Properties predicted by machine learning for possibly hypothetical materials.

[an ML model of a learned potential] amorphous As71Ta21Al8 oxynitride with 39% N: ρ_mass = 5.03 g/cc
[an ML model of a learned potential] amorphous Al63Ta37 oxynitride with 6% N: ρ_mass = 5.13 g/cc
[an ML model of a learned potential] amorphous Sb7Ge5Te71S17: ρ_mass = 5.32 g/cc
[an ML model of a learned potential] amorphous As66Mg18Al16 oxynitride with 5% N: ρ_mass = 3.51 g/cc
[an ML model of a learned potential] melt-quenched amorphous silicon yttrium tantalum oxynitride (Y/(Si+Y+Ta) = 0.26, Ta/(Si+Y+Ta) = 0.11, N/(N+O) = 0.29): ρ_mass = 4.04 g/cc
[an ML model of a learned potential] melt-quenched amorphous Si0.61La0.26Ti0.13O1.87: ρ_mass = 3.53 g/cc
[an ML model of a learned potential] amorphous Si17Ge20Se10S53: ρ_mass = 2.51 g/cc
[an ML model of a learned potential] melt-quenched amorphous Se0.63As0.26Te0.11: ρ_mass = 4.43 g/cc